Estimates, from a fitted model

Each compound, then its ML-estimated volume per atom [Å³]
H8Pd6SN2O (P21/c) 10.2
Sr3Mg0.92Zn0.08GeN4 16.3
Ca3CoS5Br2 23
LiRuO2 9.4
Ta21B20O2 11.1
HoZn5 (P6/mmm) 17.3
NdO2C2 (P4/mbm) 13.3
LaZn2BiO6 (P21/c) 12.8